Surrogate-model predictions for known or invented materials:

crystal & space group & system & theory & remark & result \\
\hline
Ta$_{3}$Al$_{2}$Si$_{4}$(0 0 1) surface & C2 & - & ML-RPBE & - & CH$_{3}$ adsorption energy (RPBE) 0.3 eV \\
Ga$_{2}$Sc$_{4}$O$_{9}$(0001) surface & P$\bar{3}$c1 & - & an ML model of the study of adsorption in HSE06+D4 (starting from r²SCAN's structures) & - & Cl adsorption energy (HSE06+D4) 0.5 eV \\
C$_{16}$H$_{15}$N$_{3}$O$_{2}$S & P$\bar{1}$ & interstitial O (O$_\text{i}$) & an ML model of the study of a defect (r²SCAN, against HSE06's band edges) & further charges may be stable & defect formation energy at mid-gap under the most favorable growth conditions 1.6 eV \\
cubic NiSi$_{2}$ (110) grown on hexagonal Pt$_{2}$B (10$\bar{1}$0) & - & - & ML-r²SCAN+rVV10 & this method failed a lab check & interfacial work of separation 3.1 J/m^2 \\
AgZnF7 & P21/c & (001) surface & an ML model of the study of adsorption in HSE06 (starting from r²SCAN+rVV10's structures) & - & CO adsorption energy (HSE06) -0.6 eV \\
SrMg$_{2}$WN$_{4}$ & Pmn2$_{1}$ & - & ML-r²SCAN & - & hole mass 2.3 m₀ \\
gold in aluminum at 700 K & - & - & ML-r²SCAN & - & grain boundary segregation free energy -0.4 eV \\
Zn2GaPN4 & Pmn21 & - & ML-r²SCAN & - & hole mass 1.2 m₀ \\
UGa$_{2}$O$_{6}$(0 0 1) surface & C2/c & - & ML-r²SCAN+rVV10 & - & VBM depth below vacuum 7.7 eV \\
trigonal PtS$_{2}$ (0001)/hexagonal BaAgP (10$\bar{1}$0), fit 2 & - & - & ML-r²SCAN+rVV10 with HSE06 band edges & - & barrier height for holes going from the film to the substrate -0.9 eV \\
Mg$_{15}$Sn$_{2}$Te$_{13}$Se$_{4}$ & I$\bar{4}$ & - & ML-r²SCAN+rVV10 & - & shear elastic modulus 12 GPa \\
TaAl$_{3}$/InAlAs$_{2}$ (110) & - & - & ML-r²SCAN & - & interfacial energy σ 1.3 J/m^2 \\